# Surrogate-model predictions (not first-principles results)

Formula & Symmetry & System & Functional & Remark & Result \\
\hline
orthorhombic PdIrFe$_{2}$V$_{4}$ & No. 47 & - & ML-r2SCAN & - & plasma frequency 3.8 eV \\
rhombohedral Mo$_{2}$CrBO$_{6}$ & No. 166 & - & ML-r²SCAN+U & - & hole mass 3 m_e \\
monoclinic WSrF$_{6}$ & No. 4 & - & ML-r²SCAN+U & - & electron effective mass 23 m_e \\
MgTa$_{2}$O$_{6}$ (101) (P4$_{2}$/mnm)/ScPtSb (110) (F-43m) stack, lattice match 2 & - & - & ML-r²SCAN+rVV10 & this method failed a lab check & work of separation 1.2 J/m² \\
rhombohedral AuMg$_{2}$KSe$_{3}$ & No. 148 & - & ML-r2SCAN & - & formation energy -1.1 eV/atom \\
Pd-doped Ru at 900 K & - & - & ML-r2SCAN & - & free energy of segregation to grain boundaries -0.4 eV \\
NbTa deposited on amorphous Al$_{2}$O$_{3}$ & - & - & ML-r2SCAN & a learned potential made the glass & unrelaxed work of separation 3.0 J/m² \\
InN (0001)A (P6$_{3}$mc)/4H SiC (10-10) stack & - & - & ML-r²SCAN+rVV10 & this method failed a lab check & work of separation 3.3 J/m² \\
amorphous La$_{0.63}$Ta$_{0.37}$O$_{1.87}$ & - & - & an ML model of a learned potential & - & density 6.1 g/cm³ \\
RaAg2O4 & I41/a & O and Ag on each other's sites, charge: 0 & ML-r2SCAN & - & energy to exchange two nearby atoms 4.3 eV \\
rhombohedral AlCdSbS & No. 160 & Ho substitutional on Cd & ML-HSE06 & further charges may be stable; 4f levels left out & transition level above valence band (+1/0) 1.0 eV \\
monoclinic C$_{2}$H$_{3}$N$_{5}$O$_{2}$ & No. 14 & - & ML-r²SCAN+rVV10 & - & hole mass 9 m_e \\
Bi2MgTiO6 & R3 & - & ML-r2SCAN & without LO-TO splitting & highest zone-center phonon 704 cm-1 \\
YPO$_{4}$ (100) (I4$_{1}$/amd)/SiC (110) (F-43m) & - & - & ML-r²SCAN+rVV10 with HSE06 band edges & - & valence offset (film less substrate) -3.3 eV \\
orthorhombic Zn$_{2}$Pd$_{3}$Ni & No. 65 & (001) face & ML-r2SCAN & - & work function 4.5 eV \\
tetragonal ordered Mg$_{0.2}$Cd$_{0.8}$S & No. 82 & - & ML-r²SCAN+rVV10 & - & mean lattice thermal conductivity with one isotope of each element at 300 K by the Boltzmann equation in r2SCAN 7 W/(m K) \\